1. Mg15Pa3Mn3Si4 [Cm, monoclinic]: ML-r²SCAN, from the Fermi surface mean plasma frequency 1.73 eV
2. In2AsSe [R-3m, rhombohedral]: ML-r²SCAN+rVV10 predicted band-gap energy 0.00 eV
3. BaPt4GaGe [Cmmm, orthorhombic]: ML-r²SCAN+rVV10 E_f -0.70 eV per atom
4. C8H8ClN3O5Ru [P-1, triclinic]: ML-HSE06 hybrid DFT predicted band-gap energy 3.35 eV
5. amorphous Y77As23 oxynitride with 9% N: ML-HSE06 hybrid DFT (remark: a learned potential made the glass) predicted bandgap energy with band tails included 4.20 eV
6. BaAs2O6 [P-31m, trigonal]: ML-r2SCAN meta-GGA (remark: without LO-TO splitting) ω_max(Γ) 734 1/cm
7. zinc selenide/AlGaAs (81.25% Al) heterostructure grown on GaAs(110): ML-HSE06 + SOC (remark: this method failed a lab check) CBM of Al0.8125Ga0.1875As relative to ZnSe 0.25 eV
8. NaSr2AlO4 [Pnma, orthorhombic]: ML-HSE06 hybrid DFT predicted band-gap energy 5.32 eV
9. Ca8PbCu7F32 [P2, monoclinic]: ML-r²SCAN+U E_f -3.12 eV per atom
10. InGeO2(01-18) surface [R-3m, rhombohedral]: ML-r2SCAN meta-GGA surface energy per unit area 0.45 J/m^2
11. Sr3CuPtO6(11-1) surface [C2/c, monoclinic], from the bulk band edges: ML-r2SCAN meta-GGA IP 3.04 eV
12. film of silver(100) (Fm-3m) on copper antimony disulfide (001) (Pnma): ML-r²SCAN+rVV10 with HSE06 band edges (remark: this method failed a lab check) n-type SBH 0.50 eV
13. NiPtHfO6 [P42nm, tetragonal]: ML-r²SCAN+U elastic shear modulus 72 GPa
14. amorphous Si0.59La0.41O1.79: ML-r2SCAN meta-GGA (remark: a learned potential made the glass) E_form -3.28 eV per atom
15. barium tritelluride [P-421m, tetragonal], F(i) defect: an ML model of the study of a defect (r²SCAN, against HSE06's band edges) (remark: further charges may be stable) mid-gap defect formation energy in the most favourable chemical-potential limit 1.11 eV
16. La2MoCl9 [P-62m, hexagonal]: ML-r²SCAN+U valence-band hole effective mass 7.9 m0